Rough figures, taken from calculations and perturbed at random

## wurtzite GaN, Sn occupying one Ga site immediately neighbouring a single Sc atom replacing Ga
approximate HSE06 results
neutral binding energy: 0.13 eV

## wurtzite ZnO in P63mc, nearest-neighbour pair of H at an interstitial site and Na occupying one Zn site
approximate HSE06 results
remark: a level of Na_Zn may be missing
E_B (neutral): 3.63 eV

## germanium, nearest-neighbour pair of substitutional Sn on the Ge site and the H interstitial
approximate HSE06 results
neutral binding energy: 0.32 eV

## zinc-blende GaAs, one Si atom in place of a host As atom paired with the Ga_As substitutional defect at nearest-neighbour distance
approximate HSE06 results
E_B (neutral): 1.23 eV

## monoclinic HfO2, Lu atom occupying a Hf site paired with a Sn_Hf substitution
approximate HSE06 results
defect-pair binding energy for Lu_Hf(0) + Sn_Hf(0) → Lu_Hf–Sn_Hf(0): 0.03 eV

## cubic Y2O3 in Ia-3, nearest-neighbour configuration of substitutional Ca on the Y site and a single Ca atom replacing Y
approximate HSE06 results
remark: the host may rearrange around Ca_Y–Ca_Y(+1); the host may rearrange around Ca_Y(+1)
binding energy of the +1 complex: 0.63 eV

## zinc-blende BN, one Be atom in place of a host B atom in the first coordination shell of the O-on-N substitution
approximate HSE06 results
neutral binding energy: 6.64 eV

## 4H-SiC in P63mc, P at a Si site beside F replacing a C atom
approximate HSE06 results
binding energy (positive if they attract) (F_C(-1) + P_Si(+1) → F_C–P_Si(0)): 1.5 eV

## α-Al2O3, first-neighbour pair formed by N on the O sublattice and the C_O substitutional defect
approximate HSE06 results
fixed-charge binding energy for C_O(+1) + N_O(0) → C_O–N_O(+1): 2.73 eV

## α-quartz GeO2 in P3121, nearest-neighbor pair of the Ge vacancy and Hf in place of one Ge atom
approximate HSE06 results
remark: Hf_Ge–v_Ge(-4) may not be converged; v_Ge(-4) may not be converged; v_Ge can rearrange into a lower defect
binding energy (Fermi level at the conduction band's bottom): 1.51 eV